Ir(111)/BeO(10−10)
functional: ML-r2SCAN+rVV10
remark: this method failed a lab check
interfacial work of separation: 0.8 J/m2

Mo(110) on V-ended SrVO3(001) (cubic perovskite structure)
functional: ML-r2SCAN+rVV10
remark: this method failed a lab check
interfacial work of separation: 3.2 J/m2

Hf(0001)/V-terminated V2AlC(0001)
functional: ML-r2SCAN+rVV10
remark: this method failed a lab check
interfacial work of separation: 4.6 J/m2

Pd(001)/WSi-terminated W5Si3(110)
functional: ML-r2SCAN+rVV10
remark: this method failed a lab check
interfacial work of separation: 5.0 J/m2

Ir(001)/ZrN(110)
functional: ML-r2SCAN+rVV10
remark: this method failed a lab check
interfacial work of separation: 4.5 J/m2

Sc(0001)/Ta2C(0001)
functional: ML-r2SCAN+rVV10
remark: this method failed a lab check
interfacial work of separation: 3.8 J/m2

Cu(111)/C54-structured TiSi2(010)
functional: ML-r2SCAN+rVV10
remark: this method failed a lab check
interfacial work of separation: 3.1 J/m2

Os(0001) on PbF2(111) (fluorite structure)
functional: ML-r2SCAN+rVV10
remark: this method failed a lab check
interfacial work of separation: 0.9 J/m2

Al(001) on TiSi2(001) (C54 structure)
functional: ML-r2SCAN+rVV10
remark: this method failed a lab check
interfacial work of separation: 2.5 J/m2

Pd(111)/Mo-terminated Mo3Si(110)
functional: ML-r2SCAN+rVV10
remark: this method failed a lab check
interfacial work of separation: 4.8 J/m2

AgMg(110)/TiC(001)
functional: ML-r2SCAN+rVV10
remark: this method failed a lab check
interfacial work of separation: 1.7 J/m2

Ca(001)/MgTiO3(0001)
functional: ML-r2SCAN+rVV10
remark: this method failed a lab check
interfacial work of separation: 2.0 J/m2